Surrogate-model predictions

1. Pm-3m BaZrO3(100) on R-3c CaCO3(10-14): estimated r2SCAN+rVV10 ideal work of separation (W_sep) 0.91 J/m2
2. Pm-3m TmAu(111) on top of Fm-3m DyH2(111): estimated r2SCAN+rVV10 ideal work of separation (W_sep) 1.73 J/m2
3. Fm-3m K2O(111) on top of P4/nmm SnO(001): estimated r2SCAN+rVV10 ideal work of separation (W_sep) 0.23 J/m2
4. Pnnm Ti2Se(110) on top of P42/nmc HfO2(101): estimated r2SCAN+rVV10 (remark: this method failed a lab check: work of separation) ideal work of separation (W_sep) 2.18 J/m2
5. P4/mmm NbIr(101) on top of P42/mnm TiO2(110): estimated r2SCAN+rVV10 (remark: this method failed a lab check: work of separation) ideal work of separation (W_sep) 2.27 J/m2
6. P-1 In4Sn3O12(01-1) on top of P-3m1 SrMg2N2(0001): estimated r2SCAN+rVV10 ideal work of separation (W_sep) 2.19 J/m2
7. Pca21 HfO2(100) on top of R-3c IrF3(10-14): estimated r2SCAN+rVV10 ideal work of separation (W_sep) 2.47 J/m2
8. P41212 Ti5Si4(001) on top of I4/mmm Ba2ZrO4(001): estimated r2SCAN+rVV10 (remark: this method failed a lab check: work of separation) ideal work of separation (W_sep) 1.42 J/m2
9. Pm-3m LaMg(111) on Pm-3m BaMoO3(100): estimated r2SCAN+rVV10 ideal work of separation (W_sep) 2.98 J/m2
10. LiNbO3(11−20) with a Ga(010) overlayer: estimated r2SCAN+rVV10 (remark: this method failed a lab check: a work of adhesion's change between two substrates) separation work 0.75 J/m2
11. I4/mcm V5Si3(110) on top of P-31m Ta2N(0001): estimated r2SCAN+rVV10 ideal work of separation (W_sep) 5.15 J/m2
12. P4/mmm MnPd(110) on top of P63mc MgTe(10-10): estimated r2SCAN+rVV10 (remark: this method failed a lab check: work of separation) ideal work of separation (W_sep) 1.21 J/m2